* In0.125Al0.5625Ga0.3125N/Ga0.5625Al0.4375N heterojunction, pseudomorphic on GaN(10−10): ML-HSE06 + SOC (remark: this method failed a lab check) CBO (Al0.4375Ga0.5625N − In0.125Al0.5625Ga0.3125N) 0.23 eV
* MgHf2Zr [P4/mmm]: ML-r²SCAN estimated band gap 0.00 eV